According to ML-r²SCAN+rVV10, Fm-3m BaTe(100) on P-31m CaSb2O6(10-12) has an interfacial dipole energy of -1.06 eV.
At the ML-r²SCAN+rVV10 level, cubic Ta$_{3}$Al$_{2}$C(100) on top of monoclinic Na$_{5}$NpO$_{6}$(010) shows an interfacial dipole energy of 1.35 eV.
According to ML-r²SCAN+rVV10, tetragonal Ba$_{2}$SnO$_{4}$(001) on top of hexagonal GaN(11$\bar{2}$0) has an interfacial dipole energy of -3.23 eV.
According to ML-r²SCAN+rVV10, cubic CaSe(100) on top of monoclinic PbTi$_{3}$O$_{7}$(100) has an interfacial dipole energy of 0.62 eV.